ML-PBEsol gives BaZnCu₄AsO₂(001) surface (C222) a surface energy of 0.8 J/m2. ML-r²SCAN predicts that intermetallic Ta₆VFe₅ (Cmmm) has a plasma frequency of 3.7 eV. ML-G0W0 with spin-orbit coupling predicts that zinc molybdenum oxide (Zn₂MoO₅) (C2) has a predicted band gap of 3.9 eV. ML-r2SCAN with HSE06 band edges gives a vacant Ca site in calcium gadolinium telluride (CaGd₂Te₄) (I-42d) (in the growth that favours it most) (remark: further charges may be stable) a formation energy with Fermi level in mid gap of 0.2 eV. ML-r²SCAN predicts that yttrium iron selenide (Y₄FeSe) (Pnma) has a bulk modulus of 54 GPa. ML-r2SCAN+U predicts that a neutral In vacancy in LaCoInO5 (Pmmm) (In-rich) has a defect formation energy of 6.9 eV. ML-r²SCAN predicts that CaTi₂C₁₄S₄(2-10) surface (P-1) has a work function of 4.5 eV. ML-r²SCAN gives strontium hafnium selenide (SrHfSe₃) (Pmc2₁) a hole mass of 0.6 m_e.